Estimates for ideal, clean interfaces

| compound | theory | remark | interfacial work of separation [J m⁻²] |
|---|---|---|---|
| hcp Er(0001) deposited on α-MoB(001) | surrogate r2SCAN+rVV10 | - | 3.76 |
| tetragonal PrOCl(001) deposited on rock-salt MgO(100) | surrogate r2SCAN+rVV10 | - | 0.33 |
| Cmcm CaAg(010) on I4/mcm Mo2B(211) | surrogate r2SCAN+rVV10 | - | 2.13 |
| cubic YSe(100) deposited on β′-NbRu(101) | surrogate r2SCAN+rVV10 | - | 1.94 |
| L21 Co2MnGe(110) deposited on defect chalcopyrite ZnIn2Se4(100) | surrogate r2SCAN+rVV10 | this method failed a lab check: work of separation | 1.45 |
| cubic Ta3Al2C(110) deposited on tetragonal Nb3Si2(100) | surrogate r2SCAN+rVV10 | - | 4.19 |
| I-42d ZnSiAs2(110) on R-3m RbTbSe2(10-11) | surrogate r2SCAN+rVV10 | - | 0.33 |
| cubic ScAl3(111) deposited on tetragonal Nb3Si2(100) | surrogate r2SCAN+rVV10 | - | 3.08 |
| orthorhombic HfSi(001) deposited on α-Th(100) | surrogate r2SCAN+rVV10 | - | 2.55 |
| cubic ScS(100) deposited on hexagonal Dy(10-10) | surrogate r2SCAN+rVV10 | - | 1.37 |
| CuAu(101) on top of ThO2(110) | surrogate r2SCAN+rVV10 | this method failed a lab check: a work of adhesion's change between two substrates | 0.98 |
| rhombohedral GaF3(10-14) deposited on orthorhombic FeSe2(010) | surrogate r2SCAN+rVV10 | - | 1 |
| tetragonal Sn(100) deposited on trigonal Sc2C(10-10) | surrogate r2SCAN+rVV10 | - | 2.02 |
| tetragonal Ga2Te5(100) deposited on rhombohedral RbTmS2(0001) | surrogate r2SCAN+rVV10 | - | 0.34 |
| bcc Mo(100) deposited on cubic KBr(110) | surrogate r2SCAN+rVV10 | this method failed a lab check: work of separation | 0.6 |
| α-Ti3SiC2(0001) deposited on hexagonal MoS2(0001) | surrogate r2SCAN+rVV10 | this method failed a lab check: work of separation | 3.01 |